{"formula": "CuSi₂P₃", "sg": "#9", "case": "O on the P site (O_P)", "xc": "ML-HSE06", "remark": "further charges may be stable", "acceptor level (0/−) below Ec [eV]": 0.1}
{"formula": "Cu₃VS₄", "sg": "#215", "case": "Br on the S site (Br_S)", "xc": "ML-r2SCAN with HSE06 band edges", "remark": "further charges may be stable", "acceptor level (0/−) below Ec [eV]": 0.4}
{"formula": "Ga2Si2O7", "sg": "P21/c", "case": "V on Ga's site", "xc": "ML-HSE06", "remark": "further charges may be stable", "acceptor level (0/−) below Ec [eV]": 0.8}
{"formula": "MgSnAsP", "sg": "I212121", "case": "P vacancy", "xc": "ML-r2SCAN with HSE06 band edges", "remark": "further charges may be stable", "acceptor level (0/−) below Ec [eV]": 0.8}
{"formula": "Ni₂ZrSnSi₂O₁₀", "sg": "#2", "case": "Al on the Si site (Al_Si)", "xc": "ML-r2SCAN with HSE06 band edges", "remark": "further charges may be stable", "acceptor level (0/−) below Ec [eV]": 4.1}
{"formula": "MgSiAsP", "sg": "#24", "case": "Co on the Si site (Co_Si)", "xc": "ML-HSE06", "remark": "further charges may be stable", "acceptor level (0/−) below Ec [eV]": 1.1}
{"formula": "Li₆O₂(O₂)", "sg": "#10", "case": "Y on the Li site (Y_Li)", "xc": "ML-HSE06", "remark": "further charges may be stable", "acceptor level (0/−) below Ec [eV]": 0.6}
{"formula": "Zn2TeSe", "sg": "P3m1", "case": "Te on Zn's site", "xc": "ML-r2SCAN+rVV10 with HSE06 band edges", "remark": "further charges may be stable", "acceptor level (0/−) below Ec [eV]": 0.4}